## Fd-3m YPt2(111) on Fm-3m CrN(100)
ML-r2SCAN+rVV10 with HSE06 band edges results
remark: this method failed a lab check
electron Schottky barrier: 0.49 eV

## trigonal Cd₆Sb₃As [P3m1, No. 156], (112̄0) surface plane
ML-r2SCAN+rVV10 results
surface energy γ: 0.49 J/m^2

## amorphous SiO2/HfO2 with an oxide layer of 75% Po and 25% Li
ML-r²SCAN results
remark: a learned potential made the glass; this method failed a lab check; the HfO2 is largely crystalline
ΔV_T: -0.943 V

## triclinic Ac₂MgCdSnBi₂O₁₀ [P1̄, No. 2]
ML-r²SCAN results
K_0: 105 GPa

## amorphous Ge65Ga21Lu14 oxide
ML-r2SCAN+rVV10 results
remark: a learned potential made the glass
formation energy E_f: -2.03 eV/atom

## CuZn(110) on B-ended MgB2(0001) (aluminium diboride structure)
ML-r2SCAN+rVV10 results
remark: this method failed a lab check
ideal work of separation (W_sep): 3.67 J/m^2

## orthorhombic Ca₂Ga₃Cu₃Au₄ [Amm2, No. 38], (100) surface plane
ML-r²SCAN results
WF: 3.84 eV

## triclinic BaP₂ [P1̄, No. 2], temperature: 300
ML-r2SCAN+rVV10 results
isotropic average of the lattice thermal conductivity tensor at 300 K without isotopic disorder (phonon Boltzmann equation, r2SCAN meta-GGA): 1.05 W m-1 K-1

## orthorhombic ErHfP₂ [Pnma, No. 62]
ML-r²SCAN results
plasma energy ħω_p: 3.13 eV

## triclinic C₁₄H₁₀O₅ [P1̄, No. 2], (001) surface plane, from the bulk band edges
ML-r²SCAN results
IP: 5.52 eV

## CuTaSe3 [Pnma]
ML-HSE results
electronic dielectric constant: 10.7

## rhombohedral Hg₂Ge₂S [R3̄m, No. 166], (011̄5) surface plane
ML-r2SCAN+rVV10 results
surface energy γ: 0.41 J/m^2

## Ir(001)/Ti-terminated Ti₃SiC₂(0001) stack
ML-r2SCAN+rVV10 results
remark: this method failed a lab check
ideal work of separation (W_sep): 6.54 J/m^2

## K(110)/NaTaO₃(001) stack
ML-r2SCAN+rVV10 with HSE06 band edges results
electron Schottky barrier: -0.22 eV

## orthorhombic YFeO₃ [Pnma, No. 62], (100) surface plane, from the bulk band edges
ML-r2SCAN+U results
IP: 6.22 eV

## orthorhombic Y₂MgPd₂ [Immm, No. 71], (011) surface plane
ML-GGA-PBEsol results
surface energy γ: 1.22 J/m^2

## monoclinic RbLaP₄O₁₂ [C2/c, No. 15], neutral vacancy on the P sublattice, in the phosphorus-rich limit
ML-r²SCAN results
formation enthalpy: 10.75 eV

## orthorhombic PdPtGe₄ [Pnc2, No. 30], (010) surface plane
ML-BEEF-vdW, on RPBE's structures results
energy of adsorption E_ad of sulfur at the BEEF-vdW level: -0.43 eV

## monoclinic Rb₆F₃Br₂Cl [C2/m, No. 12]
ML-r2SCAN+rVV10 results
formation energy per atom: -2.50 eV/atom

## monoclinic SrThNiBi₂Pt₁₂ [P2/m, No. 10]
ML-r²SCAN results
plasma energy ħω_p: 2.94 eV

## monoclinic Gd₂TeO₆ [P2₁/c, No. 14]
ML-r2SCAN+U results
remark: without LO-TO splitting
highest phonon wavenumber at q = 0 (without LO–TO splitting): 732 1/cm

## CoGe₂(201) grown on NbB₂(0001), lattice match 3
ML-r2SCAN+rVV10 results
remark: this method failed a lab check
separation work: 4.02 J/m^2

## orthorhombic Bi₁₈AsW₁₀Se₄₉ [Imm2, No. 44]
ML-r²SCAN results
modulus of rigidity: 15.9 GPa

## amorphous Co75P10Bi15
ML-r²SCAN results
remark: a learned potential made the glass
material density: 9.25 g/cm³